ML estimates for real and hypothetical materials (not calculations)

Calculations on the (10-17) surface of Ca5LaNi9 [R-3c] with ML-r2SCAN+rVV10 yield an electron work function of 2.82 eV.

With ML-PBEsol, we obtain for the (110) Ta3Be surface [Pm-3m, cubic] an electron work function of 4.25 eV.

With ML-r2SCAN, we obtain for the (2-1-12) LuGa5Si2Pt5 surface [P312, trigonal] an electron work function of 4.43 eV.

With ML-r2SCAN, we obtain for the (301) Nb3B2 surface [P4/mbm, tetragonal] an electron work function of 3.97 eV.